ML estimates for possibly hypothetical materials.

crystal & symmetry & system & method & remark & result \\
\hline
Sr5Au4Ge & P4/mmm & (105) surface & ML-RPBE & - & DFT (RPBE) adsorption energy for H* -0.22 eV \\
crystalline MoNb–HfO$_2$ interface, interfacial oxygen 7 nm⁻² & - & - & ML-r2SCAN & a learned potential made the glass; this method failed a lab check & EWF 4.30 eV \\
BiScO3/K0.5Ag0.5TaO3 on SrHf0.5Zr0.5O3(001) & - & - & an ML model of a dielectric-dependent hybrid with spin–orbit coupling & this method failed a lab check & electron barrier from BiScO$_3$ into K$_{0.5}$Ag$_{0.5}$TaO$_3$ -0.28 eV \\
a-Ga$_{0.14}$As$_{0.38}$Se$_{0.48}$ & - & - & ML-r²SCAN+rVV10 & a learned potential made the glass & ΔE$_{form}$ -0.19 eV per atom \\
Mo(110)–KTaO$_3$(110) interface & - & - & ML-r²SCAN+rVV10 & this method failed a lab check & work of separation (WoS) 1.71 J/m2 \\
a-Si$_{0.1}$Sb$_{0.12}$Te$_{0.78}$ & - & - & ML-r²SCAN+D3 & a learned potential made the glass & predicted E$_g$ excluding tail states 0.96 eV \\
CdZnP$_4$ & No. 76 & temperature: 300 & ML-r2SCAN & - & average lattice thermal conductivity κ$_L$ at 300 K without isotope scattering (Boltzmann transport equation, r2SCAN) 9.0 W/(m K) \\
a-Si$_{0.84}$Hf$_{0.16}$O$_2$ & - & - & ML-r²SCAN+rVV10 & a learned potential made the glass & mass density 3.13 g/cc \\
DyLa12In6 & Im-3 & - & ML-r2SCAN & - & ΔE$_f$ -0.39 eV per atom \\
Zn(0001) on Sr-ended SrZrO3(101) (orthorhombic perovskite structure) & - & - & ML-r²SCAN+rVV10 with HSE06 band edges & - & Schottky barrier height for electrons 1.76 eV \\
Ba$_2$CoO$_2$F$_2$ & No. 4 & - & ML-HSE06 & - & predicted bandgap 3.90 eV \\
(20$\bar{1}$) Sr$_2$Ca$_3$Si$_2$N$_6$ surface & No. 12 & - & ML-r2SCAN & - & VBM depth below vacuum 2.44 eV \\
CdSiAs$_2$ & No. 122 & vacancy on the Si sublattice, in the growth limit that most favours this defect & ML-r²SCAN with HSE06 band edges & further charges may be stable & formation energy with the Fermi level at midgap 1.85 eV \\
perovskite SrBiO$_3$(10$\bar{1}$) deposited on cubic CdS(110) & - & - & ML-r²SCAN+rVV10 with HSE06 band edges & - & hole barrier from SrBiO$_3$ into CdS 0.51 eV \\
Sc$_5$ZrRu$_6$ & No. 71 & - & ML-r2SCAN & - & modulus of elasticity in shear 68 GPa \\
BaW2O4(PO4)2 & P21/c & - & ML-r2SCAN & - & low-frequency dielectric constant 11.8 \\